However they are worded, all statements below give machine-learned estimates of the named method's results, not calculations or measurements. Some random noise has been added.

Going by estimated HSE06, the binding energy (positive if they attract) (between neutral defects) for a complex of a substitutional cadmium atom and a chromium interstitial defect (Cd_Si–Cr_i) in elemental silicon-I should be 1.50 eV.
According to estimated HSE06, the E_bind (neutral pair from neutral constituents, positive means attraction) for a chromium substitutional paired with a magnesium substitutional in Si equals about 0.98 eV.
If you need the binding energy of the complex for neutral defects (isolated defects minus complex) for the Se_{Si}–Ba_{Ge} pair in zinc-blende Si₀.₅Ge₀.₅ (F-43m, No. 216, alloy in an ordered configuration), estimated HSE06 gives 3.2 eV.
We consider the V<sub>Cd</sub>-Ge<sub>Cd</sub> complex in cubic cadmium telluride, for which the estimated HSE06 E<sub>b</sub> for neutral pair from neutral constituents (positive means attraction) is 1.6 eV.
The binding energy (positive if they attract) (between neutral defects) that estimated HSE06 assigns to a defect pair of Re incorporated on the Si sublattice and a missing O atom in sinoite (disilicon dinitride oxide) is about 3.4 eV.
We consider the Pd(Si)-Ni(Si) associate in silicon (Si), for which the estimated HSE06 pair binding energy (neutral pair from neutral constituents, positive = bound) is 0.4 eV.
For reference, the estimated r2SCAN interfacial work of separation (both surfaces relaxed, impurity retained by the one that binds it more strongly) for an interface holding 6.8e14 atoms/cm² of O between Ir (001) and ZrO<sub>2</sub> (-111) (baddeleyite structure) (remark: not checked against measurements) is 0.5 J m⁻².
Entry for interstitial C next to interstitial Zn in rutile TiO2 (P42/mnm): estimated HSE06 binding energy (positive if they attract) (between neutral defects) = 0.2 eV.
When the Zn_Sr–Be_Ti center in tetragonal STO (I4/mcm) is treated with estimated HSE06, the pairing energy for neutral defects (energy released on pairing) is 1.0 eV.
The entry for Ir (111) on Ni<sub>2</sub>B (101) (CuAl2 structure) with 12.6 Si atoms per square nanometre where the two meet (remark: not checked against measurements) records the estimated r2SCAN relaxed separation energy per unit area as 3.78 J m⁻².
Our estimated HSE06 estimate of the complex binding energy for neutral pair from neutral constituents (isolated defects minus complex) for P on Mo's site next to Y on Mo's site in 2H-MoS2 (P63/mmc) is 0.6 eV.
